Surrogate-model predictions

Task: estimate the ML-predicted HSE06 result for Ta on B's site next to interstitial Co in BN in F-43m.
Answer: association energy (Fermi energy at mid-gap, positive if bound) -0.51 eV

Task: estimate the surrogate HSE06 result for a complex of a substitutional calcium impurity at the gallium site and interstitial nitrogen in CuAu-I ordered InGaAs2 (ordered arrangement of the alloy atoms).
Answer: association energy (neutral defects, positive if bound) 0.94 eV